Machine-learning estimates, not calculations

{"formula": "zircon-type HfSiO4", "case": "Co in an interstitial position adjacent to an Ag-for-Hf substitution", "xc": "surrogate hybrid DFT (HSE06)", "pairing energy for EF at midgap (positive = bound) [eV]": 2.61}
{"formula": "diamond cubic Si", "case": "Mn in an interstitial position adjacent to H in an interstitial position", "xc": "ML-hybrid DFT (HSE06)", "pairing energy for neutral defects (positive = bound) [eV]": 2.22}
{"formula": "wurtzite AlN", "case": "N interstitial adjacent to a Mn-for-Al substitution", "xc": "ML-predicted hybrid DFT (HSE06)", "pairing energy for EF at the CBM (positive = bound) [eV]": -0.81}
{"formula": "α-Al2O3", "sg": "R-3c", "case": "interstitial Cr next to interstitial Na", "xc": "ML-predicted hybrid DFT (HSE06)", "pairing energy for (Cr_i-Na_i)^-2 from Cr_i^-1 + Na_i^-1 (positive = bound) [eV]": 0.78}
{"formula": "hexagonal BN", "case": "O-for-N substitution adjacent to a Ga-for-B substitution", "xc": "ML-hybrid DFT (HSE06)", "remark": "shallow levels aren't counted", "trap level Et − Ev (+1/0) [eV]": 3.28}
{"formula": "monoclinic ZrO2", "sg": "P21/c", "case": "Lu on Zr's site next to N on O's site", "xc": "ML-predicted hybrid DFT (HSE06)", "remark": "shallow levels aren't counted", "trap depth Ec − Et (+4/+3) [eV]": 4.19}
{"formula": "La2O3", "sg": "P-3m1", "case": "Sn migration by the interstitial mechanism, hexagonal, charge +2", "xc": "surrogate DFT (r2SCAN)", "migration barrier [eV]": 1.44}
{"formula": "rutile SnO2", "case": "Ta-for-Sn substitution adjacent to a Re-for-Sn substitution", "xc": "ML-estimated hybrid DFT (HSE06)", "pairing energy for (Re_Sn-Ta_Sn)^+4 from Re_Sn^+3 + Ta_Sn^+1 (positive = bound) [eV]": -0.83}
{"formula": "zinc blende ZnTe", "case": "migration of the Zr_Zn–V_Zn pair, net charge 0", "xc": "surrogate DFT (r2SCAN)", "migration barrier [eV]": 1.39}
{"formula": "Ge", "sg": "Fd-3m", "case": "Si migration by the interstitial mechanism, diamond-cubic, charge 0", "xc": "estimated DFT (r2SCAN)", "migration barrier [eV]": 0.64}
{"formula": "β-Si3N4", "sg": "P63/m", "case": "As on Si's site next to Ga on Si's site", "xc": "ML-hybrid DFT (HSE06)", "pairing energy for (As_Si-Ga_Si)^0 from As_Si^+1 + Ga_Si^-1 (positive = bound) [eV]": 0.69}
{"formula": "zinc blende CdTe", "case": "migration of the F_Te–V_Te pair, singly positive", "xc": "ML-DFT (r2SCAN)", "migration barrier [eV]": 1.63}